Surrogate-model predictions

tetragonal CuAu(001) covered by monoclinic Co2Al9(001) by ML-predicted r²SCAN+rVV10 -> work of separation per unit area 3.42 J/m^2
cubic HoMg(110) covered by cubic ZrRh3(111) by ML-predicted r²SCAN+rVV10 -> work of separation per unit area 3.47 J/m^2
I4/mmm WSi2(101) on Pm-3m BaMoO3(100) by ML-predicted r²SCAN+rVV10 -> work of separation per unit area 2.16 J/m^2
Fm-3m Ir(110) on Fd-3m ZnCr2O4(100) by ML-predicted r²SCAN+rVV10 (remark: this method failed a lab check: work of separation) -> work of separation per unit area 2.28 J/m^2
tetragonal VNi3(101) covered by cubic Pd(110) by ML-predicted r²SCAN+rVV10 -> work of separation per unit area 5.79 J/m^2
Fm-3m TbTe(100) on Fd-3m TiW(110) [bcc (110)] by ML-predicted r²SCAN+rVV10 -> work of separation per unit area 2 J/m^2
orthorhombic CaH2(001) covered by cubic Cu(100) by ML-predicted r²SCAN+rVV10 (remark: this method failed a lab check: work of separation) -> work of separation per unit area 1.28 J/m^2
Fd-3m LaMg2(111) on Fm-3m HgPo(110) by ML-predicted r²SCAN+rVV10 -> work of separation per unit area 2.42 J/m^2
cubic YNiSb(110) covered by tetragonal Ti4O5(001) by ML-predicted r²SCAN+rVV10 (remark: this method failed a lab check: work of separation) -> work of separation per unit area 1.95 J/m^2
tetragonal TiAl(101) covered by cubic ScSb(100) by ML-predicted r²SCAN+rVV10 -> work of separation per unit area 2.03 J/m^2
R-3c Zr3O(10-11) on P-6m2 MoC(10-10) by ML-predicted r²SCAN+rVV10 -> work of separation per unit area 4.46 J/m^2
Im-3m Fe(111) on Fm-3m LiF(100) by ML-predicted r²SCAN+rVV10 (remark: this method failed a lab check: work of separation) -> work of separation per unit area 0.39 J/m^2
tetragonal Ca4Sb2O(001) covered by cubic RuGe(100) by ML-predicted r²SCAN+rVV10 -> work of separation per unit area 2.05 J/m^2
tetragonal Cu2CdSnTe4(101) covered by cubic Li2Te(110) by ML-predicted r²SCAN+rVV10 -> work of separation per unit area 0.55 J/m^2
Hf-ended SrHfO3(010) with a Mg(0001) overlayer by ML-predicted r²SCAN+rVV10 (remark: this method failed a lab check: a work of adhesion's change between two substrates) -> interface separation energy 0.81 J/m^2
monoclinic YTaO4(010) covered by cubic Si(111) by ML-predicted r²SCAN+rVV10 -> work of separation per unit area 1.21 J/m^2
P-6m2 TaN(10-10) on I4/mcm Fe2B(211) by ML-predicted r²SCAN+rVV10 -> work of separation per unit area 2.44 J/m^2
cubic Ca3PN(110) covered by cubic V3Si(110) by ML-predicted r²SCAN+rVV10 (remark: this method failed a lab check: work of separation) -> work of separation per unit area 2.69 J/m^2
cubic Al(100) covered by hexagonal Pt2B(0001) by ML-predicted r²SCAN+rVV10 -> work of separation per unit area 3.51 J/m^2
W(111) (Pm-3n) covered by cubic CoSi(111) by ML-predicted r²SCAN+rVV10 -> work of separation per unit area 5.44 J/m^2
Pm-3m Ba3SnO(110) on Fd-3m Gd2Sn2O7(110) by ML-predicted r²SCAN+rVV10 (remark: this method failed a lab check: work of separation) -> work of separation per unit area 1.18 J/m^2
tetragonal Fe2B(101) covered by tetragonal Ba2Nb5O9(001) by ML-predicted r²SCAN+rVV10 -> work of separation per unit area 2.26 J/m^2
orthorhombic PtGe(101) covered by orthorhombic V6Si5(011) by ML-predicted r²SCAN+rVV10 -> work of separation per unit area 3.16 J/m^2
trigonal Nd2O2S(0001) covered by cubic InP(111)A by ML-predicted r²SCAN+rVV10 -> work of separation per unit area 1.02 J/m^2
cubic MgO(100) covered by cubic V(110) by ML-predicted r²SCAN+rVV10 (remark: this method failed a lab check: work of separation) -> work of separation per unit area 1.24 J/m^2
hexagonal WSe2(0001) covered by cubic AgBr(100) by ML-predicted r²SCAN+rVV10 -> work of separation per unit area 0.36 J/m^2
I4/mmm ZrAl3(001) on Fdd2 Ba3P4(110) by ML-predicted r²SCAN+rVV10 (remark: this method failed a lab check: work of separation) -> work of separation per unit area 1.15 J/m^2
tetragonal K2PdCl4(100) covered by hexagonal ScTe(10-10) by ML-predicted r²SCAN+rVV10 (remark: this method failed a lab check: work of separation) -> work of separation per unit area 0.2 J/m^2
K(110) on Ta3N5(011) (pseudobrookite structure) by ML-predicted r²SCAN+rVV10 (remark: this method failed its lab check) -> interface separation energy 1.22 J/m^2
cubic BN(110) covered by cubic MgSe2(110) by ML-predicted r²SCAN+rVV10 -> work of separation per unit area 0.58 J/m^2
Pt(001) on TaSi2(11−21) (C40 structure) by ML-predicted r²SCAN+rVV10 (remark: this method has passed no lab check, and failed one on pairs that react) -> interface separation energy 4.85 J/m^2
cubic RuAl(110) covered by orthorhombic PdGe(111) by ML-predicted r²SCAN+rVV10 -> work of separation per unit area 3.43 J/m^2